A fitted model's guesses for materials that may not exist (not first-principles results):

When V3MnZn2O8 (space group C2/m) is calculated with ML-r2SCAN+U (remark: without LO-TO splitting), the highest phonon wavenumber at q = 0 (without LO–TO splitting) is 659 1/cm. We ran ML-r²SCAN on amorphous Fe75B21W4 (remark: a learned potential made the glass) and found that its density (d) is 8.05 g/cm3. When the ML MoTe2–amorphous Dy2O3 interface is calculated with ML-r2SCAN with hybrid band edges (remark: a learned potential made the glass; this method failed a lab check; 4f levels left out), the electron tunneling barrier is 2.65 eV. We ran ML-r²SCAN on NiMn3 (space group P-1) and found that its bulk modulus is 104 GPa. When La3GaSi3Ni2 (space group Pmc21) is calculated with ML-PBEsol, the predicted bandgap energy is 0.00 eV. When PbCs2S2 (space group R-3m) is calculated with ML-HSE06, the predicted bandgap energy is 2.25 eV. When substitutional F on the O site (FO) in wadeite-type HfK2Si3O9 is calculated with ML-r2SCAN with HSE06 band edges (remark: further charges may be stable), the transition level ε(+/0) measured from the VBM is 5.31 eV. We ran ML-PBEsol on the (110) surface of Y2InGe2 (space group P4/mbm) and found that its E_vac − E_F is 3.60 eV. We ran ML-r²SCAN on In2IrLa8 (space group C2/m) and found that its predicted bandgap energy is 0.00 eV. When Ca2V2O7 (space group Fd-3m) is calculated with ML-HSE06, the ε_inf is 6.68. We ran ML-r2SCAN+U on Mo4Lu2O15 (space group Pmm2) and found that its m_e* is 1.93 m_0. We ran ML-r2SCAN+rVV10 on Pm-3m Ti3InN(110) on P63mc ZnO(10-10) (remark: this method failed a lab check) and found that its ideal work of separation is 3.34 J/m².